Estimates, from a fitted model

# ML-estimated lattice constant [angstroms]; ML-estimated Debye temperature [K]; ML-estimated total thermal conductivity [W/(m K)]
SrMgBeN2 (P-3m1), 4.480 540 4.0
V2CrB2 (No. 127), 5.414 860 44
ScRh2 (No. 227), 7.28 350 22
Co2Ti0.84Sn1.16 (No. 225), 6.192 380 16
TlGa(CN)4 (I41/a), 8.62 160 2.1
CuRh2Se1.32Te2.68 (No. 164), 4.994 190 6.7
RbC(SN4)2 (No. 164), 7.52 220 1.8
Cs2CuCl3.6Br0.4 (No. 139), 6.66 130 0.67